Surrogate-model predictions

When tetragonal TaAs(103)/tetragonal CuGaSe2(110) is calculated with estimated r²SCAN+rVV10 (remark: this method failed a lab check: work of separation), the work of interfacial separation is 0.6 J/m².
When hexagonal Ti2AlC(0001)/cubic GaN(111)A is calculated with estimated r²SCAN+rVV10 (remark: this method failed a lab check: work of separation), the work of interfacial separation is 5.3 J/m².
When rhombohedral Ni3Se2(01-12)/tetragonal InGaP2(100) [zincblende (110)] is calculated with estimated r²SCAN+rVV10 (remark: this method failed a lab check: work of separation), the work of interfacial separation is 1.5 J/m².
We ran estimated r²SCAN+rVV10 on tetragonal CuAl2(101)/orthorhombic PtGe(001) and found that its work of interfacial separation is 2.4 J/m².
When Pm-3m BaNbO3(111) on P-6m2 NbN(10-11) is calculated with estimated r²SCAN+rVV10, the work of interfacial separation is 2.7 J/m².
We ran estimated r²SCAN+rVV10 on rhombohedral Bi(01-12)/hexagonal LaZn5(11-21) and found that its work of interfacial separation is 1.7 J/m².
We ran estimated r²SCAN+rVV10 on VSi2(0001) covered by Pd(001) (remark: this method has passed no lab check, and failed one on pairs that react) and found that its work of separation (WoS) is 4.5 J/m².
When cubic TiN(100)/rhombohedral Ba3As2O8(0001) is calculated with estimated r²SCAN+rVV10 (remark: this method failed a lab check: work of separation), the work of interfacial separation is 0.6 J/m².